Hf2Al3Zn3Pd10Au6 (space group No. 5) by ML-r2SCAN -> interband ε2 (2 eV) 19.3